Machine-learning estimates, not calculations

With estimated HSE, we obtain for Bi on the Si site next to vanadium on the Si site in 4H-silicon carbide (remark: shallow levels aren't counted) a (+/0) thermodynamic transition level above the valence band edge of 1.53 eV.

Calculations on Cl at an interstitial site as a nearest neighbour of a single C interstitial in silicon with ML-estimated HSE06 yield a binding energy (positive if they attract) (Fermi level at mid-gap) of 1.71 eV.